Q: What does ML-r2SCAN meta-GGA give for Ca3Ag3AsP2O12 (P-1)?
A: The predicted band-gap energy is 2.19 eV.

Q: What does ML-r²SCAN+rVV10 give for TlNd<sub>4</sub>Te<sub>3</sub> (I4/mmm) (remark: 4f levels left out)?
A: The predicted band-gap energy is 0.00 eV.